These calculated values have been blurred a little, so none is exact

approximate HSE06 predicts that F on O's site next to a vacancy of O in monoclinic HfO2 in P21/c has a binding energy (positive if they attract) (F_O(+1) + v_O(-1) → F_O–v_O(0)) of 0.37 eV.

approximate r2SCAN gives W migration by the vacancy mechanism in TaC in Fm-3m (rock-salt, on Ta's site, paired with a vacancy of Ta) a migration barrier (in all three dimensions) of 4.5 eV.